A fitted model's guesses for materials that may not exist (not first-principles results)

compound  symmetry  system  method  remark  result
orthorhombic HfIn₂O₅(130) surface  Cmcm  -  ML-r²SCAN  -  specific surface energy 1.07 J m⁻²
hexagonal BaCoEr(213̄1) surface  P6₃mc  -  ML-r²SCAN  -  specific surface energy 0.46 J m⁻²
BaCN2  R-3m  interstitial N  ML-HSE06  further charges may be stable  acceptor level (0/-) above Ev 2.06 eV
amorphous (SiO₂)₀.₅₀₃(MgO)₀.₃₅₄(Al₂O₃)₀.₁₄₃  -  -  an ML model of a learned potential  -  dens. 2.58 g/cm³